Estimates for ideal, clean interfaces

[surrogate r2SCAN+rVV10] cubic Pd3Sn(100) on a tetragonal BaO2(001) substrate (remark: this method failed a lab check: work of separation): work of separation = 0.93 J/m²
[surrogate r2SCAN+rVV10] L12 ScRh3(100) on an orthorhombic CaAg(001) substrate: work of separation = 3.05 J/m²
[surrogate r2SCAN+rVV10] orthorhombic MgSiN2(010) on an α-GaF3(01-12) substrate: work of separation = 2.02 J/m²
[surrogate r2SCAN+rVV10] interface between Ca(111) and Ta3N5(110) (remark: this method failed its lab check): work of separation = 1.88 J/m²
[surrogate r2SCAN+rVV10] cubic YZn(100) on a trigonal PtS2(0001) substrate (remark: this method failed a lab check: work of separation): work of separation = 2.99 J/m²
[surrogate r2SCAN+rVV10] rhombohedral KDyS2(10-14) on a tetragonal InGaAs2(001) [zincblende (100)] substrate: work of separation = 0.75 J/m²
[surrogate r2SCAN+rVV10] Fm-3m Rh(110) on Pm-3n Nb3Pt(110): work of separation = 6.52 J/m²
[surrogate r2SCAN+rVV10] Pca21 HfO2(210) on F-43m BeSe(110): work of separation = 1.24 J/m²
[surrogate r2SCAN+rVV10] Ba(110) on Al-ended Nb2AlC(0001) (211 MAX structure) (remark: this method has passed no lab check, and failed one on pairs that react): work of separation = 1.79 J/m²
[surrogate r2SCAN+rVV10] interface between Y(0001) and NiGe(210) (remark: this method has passed no lab check, and failed one on pairs that react): work of separation = 3.1 J/m²
[surrogate r2SCAN+rVV10] CuAu(101) on YB2(10−11) (aluminium diboride structure) (remark: this method has passed no lab check, and failed one on pairs that react): work of separation = 2.8 J/m²
[surrogate r2SCAN+rVV10] cubic YZn(110) on a rhombohedral Sb2Te2Se(0001) substrate (remark: this method failed a lab check: work of separation): work of separation = 1.69 J/m²